Cd20Sb8O39 (space group Im-3m); ML-r2SCAN meta-GGA; magnetization M: 0.00 μB/atom
triclinic Zr$_{3}$O$_{5}$(TeO$_{3}$) (space group P$\bar{1}$, #2); ML-r2SCAN shifted to the HSE06 gap; Δn(589 nm): 0.10
tetragonal Ca$_{8}$Zn$_{3}$CoSi$_{8}$O$_{28}$ (space group P$\bar{4}$, #81); ML-r2SCAN+U shifted to the HSE06 gap; double refraction at long wavelengths: 0.007
monoclinic Hf$_{2}$ZnCr$_{2}$Pd$_{2}$O$_{13}$ (space group C2/c, #15); ML-r2SCAN meta-GGA; energy separation to the next valence band of the same spin: 0.00 eV
tetragonal Rb$_{4}$AgPu$_{3}$O$_{12}$ (space group I4/m, #87); ML-r2SCAN+U; magnetic transition temperature from mean-field theory (MFT): 69 K
hexagonal HfRh$_{6}$Ge$_{6}$ (space group P6/mmm, #191); ML-r2SCAN meta-GGA; optical dielectric constant (real part, 633 nm): 6
tetragonal Mg$_{3}$CrO$_{4}$(SO$_{4}$)$_{2}$ (space group I4$_{1}$/amd, #141); ML-r2SCAN meta-GGA; C$_{13}$: 57 GPa
orthorhombic Sr$_{4}$Cu$_{3}$Al (space group Pmm2, #25); ML-r2SCAN meta-GGA; product of electrical resistivity ρ and carrier mean free path λ: 21 ×10⁻¹⁶ Ω m²
RbKCsBP2 (space group C2/m); ML-r2SCAN+rVV10 shifted to the HSE06 gap; double refraction at long wavelengths: 0.5
cubic Sc$_{2}$Co$_{5}$Ge (space group Im$\bar{3}$m, #229); ML-r2SCAN meta-GGA; ε″ (interband, 2 eV): 27
YCo2Ge2 (space group I4/mmm); ML-r2SCAN meta-GGA; F$_{vib}$(298 K): -10 meV atom⁻¹
Gd5Si3 on ZnO(0001); ML-r2SCAN with HSE06 band edges (remark: this method failed a lab check; 4f levels left out); p-type barrier height: 3.1 eV